formula & symmetry & case & method & lattice thermal conductivity (c) [W/(m K)] \\
\hline
monoclinic Mn$_{8}$Te$_{2}$Se$_{3}$O$_{3}$ & P2$_{1}$ & 300 K & ML-r²SCAN+rVV10 & 1.2 \\
rhombohedral ordered GeS$_{0.75}$Se$_{0.25}$ & R3m & 300 K & ML-r²SCAN+rVV10 & 0.9 \\
tetragonal NaMnAs & P4/nmm & 300 K & ML-r²SCAN+rVV10 & 2.5 \\
orthorhombic KCuHfSe$_{3}$ & Pnma & 300 K & ML-DFT-r2SCAN & 1.0 \\